# Output of a DFT surrogate for materials that may not exist (not calculations)

SbInSe2 (space group R3m), Sb-site vacancy (V_Sb) by ML-r2SCAN+rVV10 with HSE06 band edges (remark: further charges may be stable) → (0/-) acceptor level above the valence band 0.00 eV
monolayer MoTe2 on Ta2Se by ML-r2SCAN+rVV10 with HSE06 band edges (remark: this method failed a lab check) → electron injection barrier 0.30 eV